Machine-learning estimates, not calculations

{"compound": "rutile (TiO2)", "system": "B_Ti–Mo_Ti complex", "method": "estimated HSE", "remark": "shallow levels aren't counted", "(−1/0) acceptor level above the valence band [eV]": 2.94}
{"compound": "alpha-Al2O3", "space_group": "No. 167", "system": "Ba_Al–Ca_Al complex", "method": "ML-HSE", "association energy (EF at the CBM, positive = bound) [eV]": -0.13}
{"compound": "cubic In2O3", "system": "substitutional silicon impurity at the indium site adjacent to vanadium in an interstitial position", "method": "ML-estimated HSE", "association energy (neutral defects, positive = bound) [eV]": 0.58}
{"compound": "wurtzite ZnO", "system": "La_Zn–Fe_i complex", "method": "ML-HSE", "association energy ((La_Zn-Fe_i)[+1] formed from La_Zn[+1] + Fe_i[0], positive = bound) [eV]": 0.04}
{"compound": "hexagonal BN", "system": "Mg_B–Mo_B complex", "method": "ML-estimated HSE", "association energy (neutral defects, positive = bound) [eV]": 3.15}
{"compound": "CuAu-I ordered In0.5Ga0.5As", "system": "vanadium in an interstitial position adjacent to vanadium in an interstitial position, an ordered alloy", "method": "estimated HSE", "remark": "shallow levels aren't counted", "(+1/+2) double donor level above the valence band [eV]": 0.48}
{"compound": "cubic CdTe", "system": "Mg_Cd–Sn_Cd complex", "method": "ML-predicted HSE", "association energy (neutral defects, positive = bound) [eV]": 0.13}
{"compound": "2H-AlN", "system": "As_N–B_Al complex", "method": "estimated HSE", "remark": "shallow levels aren't counted", "(+3/+4) transition level above the valence band [eV]": 0.28}
{"compound": "ZrO2", "space_group": "P21/c", "system": "Mg migration by the interstitial mechanism, monoclinic, charge 0", "method": "ML-estimated r²SCAN", "migration barrier [eV]": 2.17}
{"compound": "alpha-quartz SiO2", "space_group": "P3221", "system": "Li on Si's site next to interstitial K", "method": "ML-HSE", "association energy (neutral defects, positive = bound) [eV]": 8.11}
{"compound": "ordered Hf0.5Zr0.5O2", "space_group": "No. 7", "system": "Ca_Zr–Mg_Hf complex, an ordered alloy", "method": "ML-predicted HSE", "remark": "shallow levels aren't counted", "(−2/−1) double acceptor level above the valence band [eV]": 1.32}
{"compound": "monoclinic HfO2", "space_group": "No. 14", "system": "Lu_Hf–C_i complex", "method": "surrogate HSE", "remark": "shallow levels aren't counted", "(−4/−3) transition level above the valence band [eV]": 5.55}
{"compound": "rock salt MgO", "system": "B_Mg–Nb_Mg complex", "method": "ML-HSE", "association energy (EF at midgap, positive = bound) [eV]": 0.07}
{"compound": "wurtzite GaN", "space_group": "No. 186", "system": "C_N–N_i complex", "method": "estimated HSE", "remark": "shallow levels aren't counted", "(−1/0) acceptor level above the valence band [eV]": 2.98}
{"compound": "InGaZnO4", "space_group": "No. 10", "system": "Hf_Zn–F_i complex, an ordered alloy", "method": "surrogate HSE", "association energy ((Hf_Zn-F_i)[+1] formed from Hf_Zn[+2] + F_i[−1], positive = bound) [eV]": 1.04}
{"compound": "2H-WSe2", "space_group": "No. 194", "system": "K_W–K_i complex", "method": "ML-predicted HSE", "remark": "shallow levels aren't counted", "(−2/−1) double acceptor level above the valence band [eV]": 0.71}
{"compound": "ZB GaAs", "system": "Al_Ga–Na_i complex", "method": "ML-estimated HSE", "association energy ((Al_Ga-Na_i)[+1] formed from Al_Ga[0] + Na_i[+1], positive = bound) [eV]": -0.02}
{"compound": "tetragonal SrTiO3", "space_group": "No. 140", "system": "Cl_i migration, q = +3", "method": "estimated HSE", "migration barrier [eV]": 1.58}
{"compound": "c-Si", "system": "Cu_i–Na_i complex", "method": "ML-HSE", "association energy ((Cu_i-Na_i)[+2] formed from Cu_i[+1] + Na_i[+1], positive = bound) [eV]": -0.23}
{"compound": "3C-SiC", "space_group": "No. 216", "system": "S_C–S_C complex", "method": "ML-estimated HSE", "remark": "shallow levels aren't counted", "(+2/+3) triple donor level above the valence band [eV]": 1.8}
{"compound": "zinc blende ZnSe", "space_group": "No. 216", "system": "Br_i migration, q = +1", "method": "ML-predicted r²SCAN", "migration barrier [eV]": 0.65}
{"compound": "monoclinic Ga2O3", "system": "Fe_Ga–Fe_i complex", "method": "ML-estimated HSE", "association energy ((Fe_Ga-Fe_i)[+2] formed from Fe_Ga[0] + Fe_i[+2], positive = bound) [eV]": 0.14}
{"compound": "fluorite-type CoSi2", "space_group": "No. 225", "system": "silicon-vacancy-assisted migration of silicon-site strontium", "method": "ML-estimated r²SCAN", "migration barrier [eV]": 2.48}
{"compound": "rhombohedral LaAlO3", "space_group": "R-3c", "system": "C on Al's site next to Zr on Al's site", "method": "ML-estimated HSE", "association energy ((C_Al-Zr_Al)[+4] formed from C_Al[+3] + Zr_Al[+1], positive = bound) [eV]": -0.11}